Output of a DFT surrogate for possibly hypothetical materials (not simulated directly):

Q: What does ML-r2SCAN+U give for W$_{2}$VYO$_{8}$ in P$\bar{1}$?
A: The elastic shear modulus is 76 GPa.

Q: What does ML-DFT (r2SCAN) give for La$_{4}$Si$_{6}$In$_{23}$ in C2/m?
A: The predicted bandgap energy is 0.00 eV.

Task: estimate the ML-HSE06+SOC result for an In$_{0.1875}$Ga$_{0.8125}$As$_{0.1875}$Sb$_{0.8125}$/In$_{0.5}$Al$_{0.5}$As$_{0.875}$Sb$_{0.125}$ heterostructure (substrate: InAs(110)) (remark: this method failed a lab check).
Answer: hole barrier from the first layer into the second layer 0.60 eV

Task: estimate the ML-DFT (r2SCAN) result for Ho2As2Ga in Immm (remark: 4f levels left out).
Answer: predicted bandgap energy 0.00 eV

Q: What does ML-DFT (r2SCAN) give for a Nb$_{3}$SiMn$_{5}$(010) slab in Cmcm?
A: The DFT-r2SCAN adsorption energy of atomic oxygen is -2.31 eV.

Q: What does ML-r2SCAN+rVV10 give for TiO$_{2}$–Ta$_{2}$O$_{5}$ glass (85.1 mol% TiO$_{2}$, 14.9 mol% Ta$_{2}$O$_{5}$) (remark: a learned potential made the glass)?
A: The Young's modulus E is 112 GPa.

Task: estimate the ML model of the study of a defect (r2SCAN, against HSE06's band edges) result for interstitial H in SrTiO3 in Pm-3m (remark: further charges may be stable).
Answer: mid-gap defect formation energy in the most favourable chemical-potential limit 0.45 eV

Task: estimate the ML-r2SCAN+rVV10 with HSE06 band edges result for V$_{3}$Sn(100) [Pm$\bar{3}$n] on Bi$_{2}$Te$_{3}$(0001) [R$\bar{3}$m] (remark: this method failed a lab check).
Answer: φ$_{Bn}$ -0.47 eV

Task: estimate the ML-HSE06+SOC result for an In$_{0.125}$Al$_{0.0625}$Ga$_{0.8125}$As/In$_{0.5625}$Al$_{0.1875}$Ga$_{0.25}$P heterostructure (substrate: InP(001)) (remark: this method failed a lab check).
Answer: electron barrier from the first layer into the second layer 0.44 eV

Task: estimate the ML-DFT (r2SCAN) result for ZrPbO$_{3}$ in R3c.
Answer: clamped-ion dielectric permittivity ε(∞) 5.60

Q: What does ML-r2SCAN+rVV10 give for the ZrSiS–1L PdS$_{2}$ interface?
A: The unrelaxed interfacial cleavage energy is 0.29 J/m^2.

Task: estimate the ML-DFT (r2SCAN) result for Sc$_{2}$O$_{3}$–HfO$_{2}$–La$_{2}$O$_{3}$ glass (31.1 mol% Sc$_{2}$O$_{3}$, 51.9 mol% HfO$_{2}$, 17 mol% La$_{2}$O$_{3}$) (remark: a learned potential made the glass).
Answer: static dielectric constant 21.5